Values estimated by a neural network for known or invented materials (not calculations)

ML-DFT-r2SCAN run on ZnHfMg (P4mm, no. 99), neutral vacancy on the hafnium sublattice, Hf-rich finished: formation energy = 2.1 eV
ML-DFT-r2SCAN run on AlLa₃O₅ (P4/mmm, no. 123), neutral vacancy on the oxygen sublattice, O-rich finished: formation energy = 6.4 eV